Estimates, from a fitted model

# ML-estimated total thermal conductivity [W/(m K)]
cubic Fe5Sm3O12 [Ia-3d, no. 230] | 5.1
CrAuSe2 | 1.33
Tl3NbS3.64Se0.36 | 0.359
GdBa4B3O10 | 1.52
KLu(SO4)2 [C2/c] | 2.35
Sr1.004Mg0.982Fe0.011Mn0.0023Zn0.0008C2O6 | 3.68
hexagonal NiSn0.75Ge0.25 [P63/mmc, no. 194] | 55
CrN2 | 56
Ca2.928Sr0.03Mn0.003Fe0.099Al1.94Si3O12 | 7.1
Sc3Se4 [C2/m] | 12.5
Ba5Al2Si6 | 1.20
Ag3SbSe3 | 0.258
Er3S4 | 4.41
Hf2C3O10 | 6.6
orthorhombic NiCa2Sb [Pnma, no. 62] | 5.8
Ag8SiS3Se3 | 0.244
Ca4.76Nd0.24P3O12F | 2.00
V0.08Co0.92F2 | 3.92
Fe2.09Ti0.91O4 | 3.31
Zr0.59Nb0.41CoSb | 8.4
TaNb6Al3Hf3 | 12.2
PtCdAl | 42.2
cubic PbIrZr [F-43m, no. 216] | 4.67
Y0.98Sc0.02VO4 | 9.2
BaZnBe2B2O6Br2 | 2.51
F5KPb2 | 0.86
Sr0.27Ca0.73F2 | 4.12
Ca3GaSb3 [P21/c] | 1.48
Ga0.9B0.1N | 18.2
TbBr2.7I0.3 | 0.71
Ca3SrS10O33 | 1.66
Cd15Zn3CO20 | 2.81